Output of a DFT surrogate for real and hypothetical materials

We ran ML-r2SCAN on the largely disordered Zr₃Sr–amorphous Al₂O₃ interface (remark: a learned potential made the glass) and found that its unrelaxed W_sep is 3.9 J/m².

When Tl2MnF6 (space group F-43m) is calculated with ML-HSE06, the predicted bandgap energy is 3.1 eV.

We ran ML-r2SCAN on VBi₃O₇ (space group P-1, No. 2) and found that its valence-band hole effective mass is 4 m₀.

When a (011)-oriented surface of zirconyl sulfate (ZrO(SO₄)) (space group Pnma, No. 62) is calculated with ML-r2SCAN, the VBM depth below vacuum is 8.5 eV.

We ran ML-r2SCAN on a neutral Co vacancy in Mg2CoCr3S8 (space group R-3m) (Co-rich) and found that its formation energy E_f is 3.6 eV.

When MnCoTl₂O₆ (space group P2₁/c, No. 14) is calculated with ML-r2SCAN+U, the predicted bandgap energy is 0.2 eV.

We ran ML-GW (G0W0 from HSE06) on SiAg₂Te₂S₂ (space group Cm, No. 8) and found that its predicted bandgap energy is 1.2 eV.

When amorphous silicon aluminum tantalum oxide (Si₀.₄₄Al₀.₃₂Ta₀.₂₄O₁.₉₆) is calculated with ML-HSE06 (remark: a learned potential made the glass), the predicted energy gap including band tails is 5.0 eV.

When the Ag₂Ni₄ZrMgGd(110) surface (space group F-43m, No. 216) is calculated with ML-r2SCAN, the surface energy per unit area is 1.5 J/m².

We ran ML-r2SCAN+rVV10 on Pm-3m PrHg(110)/P6₃mc InN(11-20) (remark: this method failed a lab check) and found that its W_sep is 2.2 J/m².

When ZrNiAl₂N₄ (space group Pmn2₁, No. 31) is calculated with ML-r2SCAN, the ε_∞ is 7.1.

When Al3Sc(111) on VN(110) (rock salt structure) is calculated with ML-r2SCAN+rVV10 (remark: this method failed a lab check), the W_sep is 3.1 J/m².

When Np₂CaRb₂O₇ (space group I4/mmm, No. 139) is calculated with ML-r2SCAN, the valence-band hole effective mass is 4 m₀.

We ran ML-r2SCAN on AlPaBr8 (space group P1) and found that its valence-band hole effective mass is 6 m₀.

When 2L-IrSe₂ is calculated with ML-r2SCAN+rVV10 (remark: this method failed a lab check), the work of separation W_sep is 0.61 J/m².

We ran ML-r2SCAN on ScCa₅ (space group F-43m, No. 216) and found that its predicted bandgap energy is 0.0 eV.

We ran ML-r2SCAN on Ta4Nb3PdRh3 (space group Immm) and found that its ħω_p is 4.8 eV.

We ran ML-r2SCAN on the Cu_Zn + Zn_Cu antisite pair in wurtz-stannite copper zinc silicon sulfide (charge: 0) and found that its formation energy of a close antisite pair is 0.2 eV.

We ran ML-r2SCAN+rVV10 on amorphous S-In-Te (35 at.% In and 19 at.% Te, balance S) (remark: a learned potential made the glass) and found that its density (d) is 4.9 g/cm3.

When the (112) surface of W3B4 (space group Immm) is calculated with ML-r2SCAN, the energy of fluorine adsorption with the regularized-restored SCAN (r²SCAN) functional is -1.0 eV.

When NaSi2N3 (space group Imm2) is calculated with ML-r2SCAN+rVV10, the electron band mass is 0.5 m₀.

When ordered Hf₀.₅Ti₀.₅PdCuSn (space group P-4m2, No. 115) is calculated with ML-r2SCAN, the rigidity modulus is 32 GPa.

We ran ML-r2SCAN+rVV10 with HSE06 band edges on the P-43m Cu₃TaSe₄(100)/Cmc2₁ Ca₃Ti₂O₇(100) heterojunction, lattice match 2 and found that its barrier height for holes going from Cu₃TaSe₄ to Ca₃Ti₂O₇ is 0.8 eV.

We ran ML-r2SCAN+rVV10 on P6₃mc BeO(0001)B/P-42₁m AgYTe₂(100) (remark: this method failed a lab check) and found that its W_sep is 0.6 J/m².

We ran ML-r2SCAN on La27CrIr17 (space group P1) and found that its predicted bandgap energy is 0.0 eV.

We ran ML-HSE06 on BaNb2O3(PO4)2 (space group R-3m) and found that its predicted bandgap energy is 3.7 eV.

When amorphous Zr44Hf41Al10Si5 oxide is calculated with ML-r2SCAN with HSE06's shift (remark: a learned potential made the glass; this method failed a lab check), the predicted Tauc band gap is 5.3 eV.

When InHg₂LiS₄ (space group I-4, No. 82) is calculated with ML-HSE06, the predicted bandgap energy is 1.8 eV.

We ran ML-r2SCAN+rVV10 on 2L-Ba₃Al₂S₆ (remark: this method failed a lab check) and found that its work of separation W_sep is 0.32 J/m².

When the InLaSe₃(001) surface (space group P2₁/m, No. 11) (from the bulk band edges) is calculated with ML-r2SCAN+rVV10, the VBM depth below vacuum is 5.8 eV.

When a vacancy on the germanium sublattice in Ga₂CdGeN₄ (space group I-42m, No. 121) is calculated with ML-r2SCAN with HSE06 band edges (remark: further charges may be stable), the charge-state transition level (0/+1) referenced to the VBM is 1.9 eV.

When W₂Pd₃MnSr₃ (space group I-4m2, No. 119) is calculated with ML-r2SCAN, the heat of formation is -0.1 eV atom⁻¹.